Estimates for ideal, clean interfaces

formula & functional & remark & work of separation [J/m²] \\
\hline
Pm-3m YbPd(110) on R3m InSe(0001) & ML-predicted r2SCAN+rVV10 & this method failed a lab check: work of separation & 1.12 \\
Fm-3m Co2FeAl(110) on Pa-3 CoS2(100) & ML-predicted r2SCAN+rVV10 & - & 2.43 \\
Fm-3m PbSe(110)/I4/mcm Ba3SiO5(112) interface & ML-predicted r2SCAN+rVV10 & - & 0.73 \\
Cmcm KCuO2(010)/P-31m PbSb2O6(10-12) interface & ML-predicted r2SCAN+rVV10 & - & 0.76 \\
Pnna BiNbO4(010)/P4/mbm KAlF4(102) interface & ML-predicted r2SCAN+rVV10 & - & 0.49 \\
Pm-3m TaIr3(110)/Fm-3m Pt(111) interface & ML-predicted r2SCAN+rVV10 & - & 5.1 \\
Fm-3m HfC(100) on R-3m MgCN2(01-12) & ML-predicted r2SCAN+rVV10 & this method failed a lab check: work of separation & 1.21 \\
Na(110)/NiSi2(110) & ML-predicted r2SCAN+rVV10 & this method has passed no lab check, and failed one on pairs that react & 1.37 \\
La(111) on La2SiO5(−101) (X1 oxyorthosilicate structure) & ML-predicted r2SCAN+rVV10 & this method failed a lab check: a work of adhesion's change between two substrates & 1.22 \\
P4/mbm KAlF4(001)/P4_2/mnm Bi2MgO6(100) interface & ML-predicted r2SCAN+rVV10 & - & 0.26 \\
Pm-3m ThTe(110)/P4/mcc NbTe4(110) interface & ML-predicted r2SCAN+rVV10 & - & 1.56 \\
P-3m1 SnSe2(0001)/P-1 HfZrO4(101) [baddeleyite (-101)] interface & ML-predicted r2SCAN+rVV10 & - & 0.44 \\
P4/nmm ThOS(001)/F-43m InP(110) interface & ML-predicted r2SCAN+rVV10 & - & 0.78 \\
Pm-3m LaSn3(110) on Pnnm FeP2(010) & ML-predicted r2SCAN+rVV10 & this method failed a lab check: work of separation & 1.96 \\
R-3m CuRhO2(10-14)/P4/nmm AgLaOS(001) interface & ML-predicted r2SCAN+rVV10 & - & 1.09 \\
P-3m1 Sc2C(0001)/P6_3/mmc V2GaC(10-10) interface & ML-predicted r2SCAN+rVV10 & - & 2.23 \\